ML-HSE06 with spin-orbit coupling where it matters, averaged at 300 K, over all directions gives triclinic AgO3P [P-1] (carriers: holes) an average hole effective mass (HSE06) of 4 m_0.
ML-r2SCAN gives monoclinic Ga2O6TeZn [C2/c] a hole effective mass of 4 m_0.
ML-r2SCAN gives tetragonal AsCa2NSr [P4/mmm] a hole effective mass of 0.4 m_0.
ML-r²SCAN+rVV10 gives triclinic AsS3 [P1] a hole effective mass of 1.8 m_0.
ML-r²SCAN+U gives tetragonal Ca3O12Si3Sn2 [I4_1/a] a hole effective mass of 11 m_0.
ML-r²SCAN+rVV10 gives monoclinic CsGaO8Se2 [C2/m] a hole effective mass of 3.2 m_0.
ML-r²SCAN+U predicts that monoclinic Cs2NiO2SnTl [P2_1/c] has a hole effective mass of 2.3 m_0.
ML-r²SCAN+rVV10 predicts that orthorhombic CaGaO4Y [Pnma] has a hole effective mass of 3.1 m_0.
ML-r2SCAN gives cubic CaInRhTi [F-43m] a hole effective mass of 1.0 m_0.
ML-r²SCAN+rVV10 predicts that triclinic Cl8H2KOs [P-1] has a hole effective mass of 6 m_0.
ML-r²SCAN+U predicts that LiTi2Cl6 [I-4m2] has a hole effective mass of 6 m_0.
ML-r2SCAN gives orthorhombic As2O5 [Pbam] a hole effective mass of 3 m_0.
ML-r²SCAN+rVV10 gives monoclinic GeNO [C2/m] a hole effective mass of 1.4 m_0.
ML-r2SCAN predicts that Ba2PbGeO5 [P21] has a hole effective mass of 2.9 m_0.
ML-r²SCAN+rVV10 gives monoclinic C12H16N2O4S2 [P2_1] a hole effective mass of 8 m_0.
ML-r²SCAN+rVV10 predicts that monoclinic Br11Cs3H2 [P2_1/c] has a hole effective mass of 6 m_0.
ML-r²SCAN+rVV10 gives triclinic Rb2SSe2Ti [P-1] a hole effective mass of 2.7 m_0.
ML-r2SCAN gives CaZnO2 [Pc] a hole effective mass of 3 m_0.
ML-r2SCAN predicts that orthorhombic Al6Ca3O14Si [Pnna] has a hole effective mass of 8 m_0.
ML-r²SCAN+U gives monoclinic LiMn3O8Y [Cm] a hole effective mass of 6 m_0.
ML-r²SCAN+rVV10 predicts that triclinic C24H20BrLiO3 [P1] has a hole effective mass of 12 m_0.
ML-r²SCAN+rVV10 gives orthorhombic Ba2CoSb2 [Pnma] a hole effective mass of 1.6 m_0.
ML-r²SCAN+U gives hexagonal AgCd2LiO8V2 [P6_222] a hole effective mass of 6 m_0.
ML-r2SCAN predicts that monoclinic Ba8CaEu7F32 [Cm] has a hole effective mass of 44 m_0.
ML-r²SCAN+U+rVV10 gives monoclinic F6FrNb [C2/c] a hole effective mass of 23 m_0.
ML-r2SCAN gives tetragonal CaMoO6Sn [P4_2nm] a hole effective mass of 2.5 m_0.
ML-r2SCAN gives MgZn3S4 [P3m1] a hole effective mass of 1.3 m_0.
ML-r²SCAN+rVV10 predicts that triclinic C9H14F6N3P [P-1] has a hole effective mass of 8 m_0.
ML-r2SCAN predicts that monoclinic GeHf2O6 [C2] has a hole effective mass of 3 m_0.
ML-r2SCAN gives cubic K2O6PuTl [Fm-3m] a hole effective mass of 2.1 m_0.
ML-r2SCAN gives rhombohedral LiS2Y [R-3m] a hole effective mass of 1.0 m_0.
ML-HSE06 with spin-orbit coupling where it matters, averaged at 300 K, over all directions predicts that orthorhombic GeMg15S8Se8 [Fmm2] (carriers: holes) has an average hole effective mass (HSE06) of 1.5 m_0.